# Surrogate-model predictions for real and hypothetical materials (not simulated directly)

ML-DFT-HSE06 predicts that Gd2MoO6 (P212121) has a predicted E_gap with SO coupling of 4.20 eV.
ML-r²SCANh gives AgSiAsSe (R3m) a predicted E_gap with SO coupling of 0.73 eV.